A machine-learned model estimated all of the following values to approximate the stated functional; they are not calculations or measurements. Some random noise has been added.

System: a layer of Ni(111) on a substrate of LaInO3(100) with C at a dose of 1.2e15 cm^-2 sandwiched between them (remark: not checked against measurements); functional: surrogate r²SCAN; relaxed work of separation (cost per unit area of detaching the film, with the impurity on the more favourable face): 0.7 J/m².
Result for Y(0001) deposited over 10.0 atoms of Cl per square nanometre on Ta2C(01-11) (remark: not checked against measurements), surrogate r²SCAN level, relaxed separation work: about 0.7 J/m².
Checked the surrogate r²SCAN relaxed separation work for Co(0001) on AlN(10-10) with 0.21 ML of Cl between them (remark: not checked against measurements) and got about 0.1 J/m².
The surrogate r²SCAN number for the interfacial work of separation (both surfaces relaxed, impurity retained by the one that binds it more strongly) of Pd(001) on RuO2(101) with Al at a dose of 6.2e14 cm^-2 trapped beneath the film (remark: not checked against measurements) is 2.2 J/m².
For reference, the surrogate r²SCAN+rVV10 separation energy per unit area (after relaxation, impurity kept on the side that minimizes the energy) for baddeleyite-structured ZrO2(-111) coated with Ru(0001), with 1/4 ML of Cr at the boundary (remark: this method failed a lab check: a work of adhesion's change between two substrates) is about 1.9 J/m².
